Surrogate-model predictions

P6/mmm NdGa2(10-11) on Cmcm CaAg(010) was studied in ML-estimated r2SCAN+rVV10, where its work of separation per unit area equals 1.54 J/m². Within ML-estimated r2SCAN+rVV10, SrAg5(0001) with a Ni3Si(111) overlayer is found to have a work of separation per unit area of 2.58 J/m². CaCN2(01-12) with a ScPt(110) overlayer was studied in ML-estimated r2SCAN+rVV10 (remark: this method failed a lab check: work of separation), where its work of separation per unit area equals 1.07 J/m². Within ML-estimated r2SCAN+rVV10, the V(110)–Mg-terminated MgB2(0001) interface (remark: this method has passed no lab check, and failed one on pairs that react) is found to have an interface separation energy of 2.85 J/m². monoclinic HfO2(10-1) with a Cu3Al(100) overlayer was studied in ML-estimated r2SCAN+rVV10 (remark: this method failed a lab check: work of separation), where its work of separation per unit area equals 1.37 J/m². the Sc(0001)–Ti2N(110) interface was studied in ML-estimated r2SCAN+rVV10 (remark: this method has passed no lab check, and failed one on pairs that react), where its interface separation energy equals 2.77 J/m². Within ML-estimated r2SCAN+rVV10, Ti5Si3(10-10) with a CuMnAs(001) overlayer is found to have a work of separation per unit area of 3.73 J/m². Within ML-estimated r2SCAN+rVV10, Bi2O2Te(103) with a PdCoO2(01-12) overlayer (remark: this method failed a lab check: work of separation) is found to have a work of separation per unit area of 1.09 J/m². Within ML-estimated r2SCAN+rVV10, MgSiN2(100) with a SnO2(100) overlayer is found to have a work of separation per unit area of 2.5 J/m². Within ML-estimated r2SCAN+rVV10, SnTe(100) with a Sb2Te(0001) overlayer (remark: this method failed a lab check: work of separation) is found to have a work of separation per unit area of 0.37 J/m². Within ML-estimated r2SCAN+rVV10, Pm-3m SrMg(111) on P4/mmm Sr2Nb5O9(001) is found to have a work of separation per unit area of 1.72 J/m². Ca2GeO4(100) with a MoGe2(101) overlayer was studied in ML-estimated r2SCAN+rVV10 (remark: this method failed a lab check: work of separation), where its work of separation per unit area equals 1.3 J/m². AlB2-type YSi2(11-20) with a Mo3Si(100) overlayer was studied in ML-estimated r2SCAN+rVV10, where its work of separation per unit area equals 3.38 J/m². the Au(111)–CaWO4(112) interface was studied in ML-estimated r2SCAN+rVV10 (remark: this method failed a lab check: a work of adhesion's change between two substrates), where its interface separation energy equals 0.49 J/m². Within ML-estimated r2SCAN+rVV10, HfIr3(100) with a NdHg(110) overlayer is found to have a work of separation per unit area of 3.73 J/m². Within ML-estimated r2SCAN+rVV10, AgGaTe2(110) with a TiB2(10-12) overlayer (remark: this method failed a lab check: work of separation) is found to have a work of separation per unit area of 1.96 J/m².